ML estimates for real and hypothetical materials:

ML-DFT-r2SCAN run on Ba2LaB6 in P6/mmm finished: lowest of the three principal unscreened plasma energies = 2.28 eV
ML-r²SCAN+rVV10 run on P63mc ZnO(0001)A on P63/mmc ScAl3C3(0001) finished: shortest film–substrate distance = 1.91 Å
ML-DFT-r2SCAN run on BaCrThN4 in P21/m finished: cohesion energy = 5.61 eV/atom
ML-DFT-r2SCAN run on YSc3Si2Ge6 in P4/mmm finished: dielectric loss factor ε″ at 633 nm wavelength = 23.2